The numbers that follow are not calculations or measurements: all are machine-learned estimates of what the specified method would give. Some random noise has been added.

This section concerns Os(0001) bonded to GeO2(110) (rutile structure) with 0.58 ML of H in between (remark: not checked against measurements), whose impurity-modified work of separation in ML-estimated r2SCAN is 0.1 J/m2.
The ML-estimated r2SCAN dopant segregation energy for B on the Si sublattice at the buried interface of YRh2-covered Si(001) (remark: an idealized interface) is -1.0 eV.
Property: binding energy (energy released when two neutral defects form a neutral pair); system: 4H-SiC in which a vacancy left by a missing Si atom has captured an interstitial Au atom; ML-estimated HSE06 value: about 7.9 eV.
Based on ML-estimated r2SCAN+rVV10, the interfacial work of separation (both surfaces relaxed, impurity retained by the one that binds it more strongly) for an overlayer of Ag(111) on W2C(101) (ζ-Fe2N structure) with 8.2 atoms/nm² of C at the buried interface (remark: this method has passed no lab check, and failed one on pairs that react) is estimated at 1.55 J/m2.
When In(101) bonded to B-ended CuAl2-type Mo2B(001) with an amount of C equivalent to 0.20 ML in between (remark: not checked against measurements) is treated with ML-estimated r2SCAN, the relaxed work of separation (impurity left on the energetically preferred surface) is 1.55 J/m2.
The ML-estimated HSE06 value of the binding energy (neutral pair relative to its separate neutral parts, positive if bound) for the Pt-on-Si substitution adjacent to a single Li atom replacing Si in SiGe, ordered as zinc blende (the real alloy is random) is about 0.4 eV.
For F occupying one C site adjacent to Li at a site normally held by Si in 3C-SiC (remark: all defects neutral), the pair binding energy expected from ML-estimated HSE06 is 4.8 eV.
The ML-estimated HSE06 result for the pair binding energy (neutral charge states, negative if unbound) of rhombohedral LaAlO3 with Si occupying one La site sitting right next to one Ru atom in place of a host Al atom is about 0.44 eV.
For germanium containing interstitial Ta attached to the dopant-decorated vacancy Ga4V (remark: all defects neutral), we find the ML-estimated HSE06 interstitial-to-cluster binding energy to be 2.84 eV.
According to ML-estimated HSE06, the pair binding strength (energy by which the neutral pair lies below its separate neutral constituents) for the 1NN complex of the Ta interstitial with substitutional H on the O site in wurtzite ZnO equals 0.50 eV.
For the first-neighbour pair formed by a vacancy left by a missing Si atom and Ca on the Si sublattice in Si (Fd-3m), the pair stabilization energy (energy saved by combining two neutral defects into a neutral complex) expected from ML-estimated HSE06 is 3.5 eV.
The value we adopt for the ML-estimated r2SCAN work of adhesion (energy per area to part the interface into relaxed surfaces, leaving the impurity where the energy is lower) of Pt(111)/Ga2O3(100) (β-gallia structure) with 0.50 ML of S between film and substrate (remark: not checked against measurements) is about 0.08 J/m2.
Note that the ML-estimated r2SCAN work of separation for a layer of Ir(111) on a substrate of OsB2(110) (ruthenium diboride structure) with Mn at an areal density of 6.0 nm^-2 sandwiched between them (remark: not checked against measurements) is about 3.5 J/m².
With ML-estimated r2SCAN+rVV10, the relaxed separation work (lower of the values for leaving the impurity on the film or on the substrate) for the Ba(110)/rock salt-type TiC(110) boundary decorated with S at an areal density of 8.5 nm^-2 (remark: this method has passed no lab check, and failed one on pairs that react) is 1.4 J/m2.
